Wherever a method is named below, the value is a machine-learned estimate of what it would give, not a calculation or measurement. Some random noise has been added.

Evaluating the segregation energy per dopant atom for substitutional Sn on the Si site at the interface between Yb and Si(111) (remark: an idealized interface) with estimated r²SCAN gives 0.0 eV.
With the estimated HSE06 functional, the binding energy (drop in energy from two distant neutral defects to one neutral pair) for the first-neighbour pair formed by substitutional Bi on the W site and one Ta atom adsorbed on the sheet in single-layer WSe2 works out to 2.2 eV.
Within estimated r²SCAN, the relaxed interfacial work of separation for the Sb(0001)/TiO2(110) (rutile structure) interface with S at a dose of 4.2e14 cm^-2 (remark: not checked against measurements) comes to 0.13 J m⁻².
Applied to a cluster of four Al substituted next to a vacancy in diamond cubic Si (Fd-3m) after capturing one B atom in an interstitial position, estimated HSE06 gives the incremental binding energy (separate cluster and interstitial minus the combined complex, all neutral) as about 3.7 eV.
For the tantalum–tantalum complex (Ta_Si–Taᵢ) in zincblende Si₀.₅Ge₀.₅ (ordered alloy phase), the binding energy (positive if they attract) (between neutral defects) at the estimated HSE06 level of theory is 1.62 eV.
Within the estimated r²SCAN approximation, the impurity-modified work of separation for the Ca(111)/TiN(110) (rock salt structure) interface after the addition of B at a dose of 3.0e14 cm^-2 (remark: not checked against measurements) takes the value 2.4 J m⁻².
